Properties predicted by machine learning for real and hypothetical materials

Sb₂Se₃ (C2/m), N at the Se position (NSe) / ML-HSE06 (remark: further charges may be stable) / (0/-) acceptor level above the valence band: 0.00 eV
ordered Sc₂Sn₀.₂₅Ge₀.₇₅S₅ (P4/ncc) / ML-HSE06 / estimated band gap: 2.00 eV
Er₃Si₅ deposited on β-Ga₂O₃(100) / ML-r2SCAN with HSE06 band edges (remark: this method failed a lab check; 4f levels left out) / n-type Schottky barrier: 0.01 eV
N₃O₄Br (Cmcm) / ML-r2SCAN+rVV10 / ΔHf: -0.03 eV per atom
TlCuZrSe3 (Cmcm) / ML-r2SCAN (remark: without LO-TO splitting) / highest-frequency Γ mode without LO–TO splitting: 227 cm^-1
amorphous Ti72Si17Y11 oxide / ML-r2SCAN (remark: a learned potential made the glass) / εs: 21.4
GdWGe (P4/nmm), (103)-oriented surface / ML-r2SCAN / specific surface energy: 1.74 J/m2
YLu₃Hf₈C₁₂ (Immm), (123)-oriented surface / ML-r2SCAN / electron work function: 4.02 eV
CuHfCoSn (F4̄3m) / ML-HSE06 / estimated band gap: 0.00 eV
BaNiTe (Iba2) / ML-HSE06 / estimated band gap: 0.69 eV
YH₂ deposited on AlN(0001̄) / ML-r2SCAN with HSE06 band edges (remark: this method failed a lab check) / n-type Schottky barrier: 2.43 eV
Cu₂CaTi₂Ta₂O₁₂ (Pnn2) / ML-r2SCAN+U / shear modulus μ: 100 GPa